Estimates for ideal, clean interfaces

Hf (0001) deposited on HfGeO₄ (001) was studied in surrogate r²SCAN+rVV10 (remark: this method failed a lab check: a work of adhesion's change between two substrates), where its work of separation equals 3.58 J/m².
Within surrogate r²SCAN+rVV10, a cubic TaC (100)/monoclinic Ba₂Bi₂O₅ (011) stack (remark: this method failed a lab check: work of separation) is found to have a work of separation of 1.2 J/m².
a monoclinic CuAl (112̄)/WC-type MoP (0001) stack was studied in surrogate r²SCAN+rVV10, where its work of separation equals 4.06 J/m².
Within surrogate r²SCAN+rVV10, Ba (110) deposited on BeAl₂O₄ (101) (remark: this method failed a lab check: a work of adhesion's change between two substrates) is found to have a work of separation of 1.23 J/m².
a cubic LaPb₃ (110)/rock-salt KH (110) stack was studied in surrogate r²SCAN+rVV10 (remark: this method failed a lab check: work of separation), where its work of separation equals 0.6 J/m².
Within surrogate r²SCAN+rVV10, F-43m GaSb(100) on Pm-3m TlCl(100) is found to have a work of separation of 0.3 J/m².
a hexagonal ScAl₃C₃ (0001)/rhombohedral Sr₂NBr (0001) stack was studied in surrogate r²SCAN+rVV10, where its work of separation equals 0.74 J/m².
Within surrogate r²SCAN+rVV10, a tetragonal TiH₂ (112)/cubic AlP (110) stack (remark: this method failed a lab check: work of separation) is found to have a work of separation of 1.31 J/m².